Approximate values from a learned model for known or invented materials (not calculations)

ML-r²SCAN gives Ca7Co3Ge2Mo3O22 in #59 a magnon bandwidth of 74 meV.
ML-r²SCAN gives GdTi6Sn4 in #166 an elastic stiffness C44 of 42 GPa.
ML-r²SCAN gives Ti3TaMo in P21/m a N(EF) of 1.1 per eV per atom.
ML-r²SCAN predicts that Co5Sn2P3Ru2Rh3 in #47 has a density of 10 g/cc.
ML-r²SCAN gives Cr2MnSi6 in C222 a maximum spin moment within an atomic sphere of 1.1 Bohr magnetons.
ML-r²SCAN gives Sc2Nb2ZnCu10SnGe4 in #65 a DOS at EF with SOC of 0.32 per eV per atom.
ML-r²SCAN predicts that Ca2TiO4 in #74 has an Eb (electron polaron) of 298 meV.
ML-r²SCAN predicts that Ni5AlSb in P4/mmm has a plasma frequency along the direction where it is lowest of 2.6 eV.